# Estimates from a network trained on simulations for known or invented materials (not first-principles results)

[an ML model of an optimally tuned hybrid with spin-orbit coupling] monoclinic Be2Ga3Sb3Te2 in C2: predicted energy gap = 1.46 eV
[ML-HSE06] AlSnTaO6 in Pbcn: predicted energy gap = 4.78 eV
[ML-DD-r²SCANH with spin-orbit coupling] orthorhombic AsCsO6W in Ima2: predicted energy gap = 5.07 eV
[ML-HSE06] orthorhombic MnRh3Sb4 in Pmc2_1: predicted energy gap = 0.00 eV
[ML-HSE06] orthorhombic Nb5Sb2Si in Cmcm: predicted energy gap = 0.00 eV
[ML-HSE06] orthorhombic InPt2S6 in Pnnm: predicted energy gap = 0.00 eV
[ML-HSE06] monoclinic BiInNb4 in C2: predicted energy gap = 0.00 eV
[ML-HSE06] AlTlF6 in Cc: predicted energy gap = 4.81 eV
[ML-HSE06] orthorhombic CsInNa2Te3 in Pmmn: predicted energy gap = 2.20 eV
[ML-HSE06] triclinic P2Pb2Rb2Se10W in P-1: predicted energy gap = 1.69 eV
[ML-HSE06] tetragonal CdF8LiW in I-4: predicted energy gap = 2.46 eV
[ML-DD-r²SCANH with spin-orbit coupling] orthorhombic La2O4Pb in Ama2: predicted energy gap = 4.03 eV
[ML-HSE06] trigonal LaO9V3 in P-3c1: predicted energy gap = 4.21 eV
[ML-HSE06] SrScS2F in P4/mmm: predicted energy gap = 2.23 eV
[ML-HSE06] monoclinic Ga2O5Zr in C2/c: predicted energy gap = 5.02 eV
[ML-DD-RSH-CAM with spin-orbit coupling] monoclinic O4PTa in P2/m: predicted energy gap = 3.31 eV
[ML-HSE06] scheelite-type CrO4Tb (remark: 4f levels left out): predicted energy gap = 2.08 eV
[ML-DD-r²SCANH with spin-orbit coupling] orthorhombic B2CaGa2O7 in Cmcm: predicted energy gap = 7.98 eV
[ML-HSE06] HgPdMo2O6 in I23: predicted energy gap = 1.88 eV
[ML-HSE06] monoclinic Fe8Ga2Ge3MgZn10 in Cm: predicted energy gap = 0.00 eV
[ML-HSE06] orthorhombic Al2F6Si in Pnnm: predicted energy gap = 3.94 eV
[ML-HSE06] monoclinic K3O4Ta in P2/c: predicted energy gap = 5.50 eV
[ML-HSE06] K2ScIO6 in Fm-3m: predicted energy gap = 3.70 eV
[ML-HSE06] LaMn3(IO3)(TeO3)7 in P1: predicted energy gap = 2.63 eV